Estimates, from a fitted model

# ML-estimated bandgap [electronvolts]; ML-estimated formation enthalpy [eV/atom]; ML-estimated melting temperature [K]; ML-estimated bulk modulus [GPa]; ML-estimated thermal conductivity [W/(m K)]
Al2Na2S6Si | 4.02 -1.3 1060 26.8 1.54
Nd2Te2PtO7 | 2.40 -2.2 1499 100 1.50
Br5CsZn2 | 4.86 -1.4 650 12.9 0.52
Ba3Co6La3O14 | 1.72 -2.4 1720 110 3.04
NaNdS1.26Se0.74 | 3.11 -2.0 1664 43.7 2.30
Cs3Y6Ge2I9Br4 | 1.05 -1.7 1137 17.3 0.457
Al0.58Cd0.42Sb0.45Se0.55 | 1.76 -0.55 1261 51 2.93
B6Cs | 2.34 -0.13 2169 126 31.0
ordered Sr0.75Ca0.25O | 5.67 -3.1 2570 96 5.4
Rb0.8Na0.2H | 4.47 -0.27 699 12.0 1.65
AgAlSe8Sn3 | 1.39 -0.53 1003 32.6 0.60
Mg0.4Zn0.6O (P63mc) | 4.14 -2.3 2156 132 19.2
Rb3Pd0.9Sb0.1F5 (P4/mbm, No. 127) | 3.21 -2.5 928 30.0 1.00
Cl3La5S9Sb2 | 2.53 -1.9 1371 47.1 0.92
Cu0.136Ag0.544Ga0.64Ge0.35S2 | 2.54 -0.61 1122 52 0.74
Ge0.1Pb0.9Se0.65S0.35 | 0.34 -0.48 1164 48.6 0.85
AlI3O9 | 4.26 -0.9 755 37.1 1.58
Ba4Ti2Pt0.99Cu0.01O10 | 2.33 -2.9 1872 100 1.49
Zn0.8Sr0.2O | 3.34 -2.0 1855 114 3.68
AlAs0.29Sb0.71 | 1.61 -0.35 1377 61 19.6
CsNa2Sb0.85Bi0.15 | 0.54 -0.53 874 18.8 0.64
SrEr2Si3O10 | 6.92 -3.5 1895 123 2.11
HfS1.6Se0.4 | 1.73 -1.7 1710 38.9 5.7
Ga0.94Mg0.06P0.95Te0.05 | 2.14 -0.52 1509 83 17.5
Ge2H6S | 5.05 0.01 291 8.1 4.39
CdRb2S6Sn2 (I4/mcm, No. 140) | 2.55 -0.9 972 19.7 0.81
Cu2K2Pt2ScSe7 | 0.85 -0.8 1101 39.8 0.88
Li2.9Tl0.1PSe3O | 2.63 -1.3 860 29.5 1.02
Cd2Hf2Na4O10Pt | 2.55 -2.2 1522 113 1.97
MoO1.2S1.8 | 1.83 -1.1 861 27.2 5.5
Ba0.95Ca0.05Mn2As2 | 0.81 -0.8 1699 45.8 2.08
EuB3.94La0.06O7 (Pmn21, No. 31) | 5.24 -2.9 1344 175 8.7